# A fitted model's guesses for known or invented materials

ML-r2SCAN+rVV10 predicts that the hexagonal zinc oxide (10-10)/CsCl-type HoHg(100) interface (remark: this method failed a lab check) has an ideal work of separation of 3.36 J/m².

ML-r2SCAN+rVV10 gives the trigonal tantalum hemicarbide (10-10)/rhombohedral Y<sub>6</sub>WO<sub>12</sub>(01-12) interface (remark: this method failed a lab check) an ideal work of separation of 2.63 J/m².

ML-r2SCAN+rVV10 predicts that the hexagonal Ta<sub>4</sub>AlC<sub>3</sub>(0001)/rhombohedral lanthanum aluminate (11-20) interface (remark: this method failed a lab check) has an ideal work of separation of 2.01 J/m².

ML-r2SCAN+rVV10 predicts that the hexagonal beryllium(10-10)/rhombohedral bismuth telluride (0001) interface (remark: this method failed a lab check) has an ideal work of separation of 0.61 J/m².

ML-r2SCAN+rVV10 predicts that the trigonal CaZn<sub>2</sub>P<sub>2</sub>(10-11)/cubic zinc sulfide (110) interface (remark: this method failed a lab check) has an ideal work of separation of 0.52 J/m².

ML-r2SCAN+rVV10 gives the orthorhombic CsCuO(110)/orthorhombic AlGaN<sub>2</sub>(100) [wurtzite (11-20)] interface (remark: this method failed a lab check) an ideal work of separation of 0.46 J/m².

ML-r2SCAN+rVV10 gives the trigonal magnesium bromide (0001)/cubic SrN<sub>2</sub>O<sub>6</sub>(100) interface (remark: this method failed a lab check) an ideal work of separation of 0.12 J/m².

ML-r2SCAN+rVV10 gives the cubic tantalum carbide (100)/trigonal IrGe<sub>4</sub>(10-10) interface (remark: this method failed a lab check) an ideal work of separation of 1.79 J/m².

ML-r2SCAN+rVV10 gives the cubic scandium dodecaboride (111)/orthorhombic Cu<sub>2</sub>SnTe<sub>3</sub>(101) interface (remark: this method failed a lab check) an ideal work of separation of 1.62 J/m².

ML-r2SCAN+rVV10 gives the rhombohedral diyttrium carbide (10-14)/cubic zinc sulfide (100) interface (remark: this method failed a lab check) an ideal work of separation of 2.12 J/m².

ML-r2SCAN+rVV10 gives the cubic thallium hexachloroplatinate (100)/cubic gallium arsenide (110) interface (remark: this method failed a lab check) an ideal work of separation of 0.20 J/m².

ML-r2SCAN+rVV10 gives R-3 ZnPdF6(0001) on Pnma PtSi(011), fit 3 (remark: this method failed a lab check) an ideal work of separation of 3.77 J/m².

ML-r2SCAN+rVV10 predicts that the tetragonal tin(100)/orthorhombic scandium aluminate (110) interface (remark: this method failed a lab check) has an ideal work of separation of 0.71 J/m².

ML-r2SCAN+rVV10 gives the hexagonal Pt<sub>2</sub>Ge(10-10)/orthorhombic barium disilicate (100) interface (remark: this method failed a lab check) an ideal work of separation of 0.62 J/m².

ML-r2SCAN+rVV10 gives the indium monoselenide (0001) [P6<sub>3</sub>/mmc]/antifluorite beryllium carbide (111) interface (remark: this method failed a lab check) an ideal work of separation of 0.33 J/m².

ML-r2SCAN+rVV10 gives the anti-Ruddlesden-Popper Ca<sub>4</sub>P<sub>2</sub>O(001)/cubic boron arsenide (110) interface (remark: this method failed a lab check) an ideal work of separation of 0.58 J/m².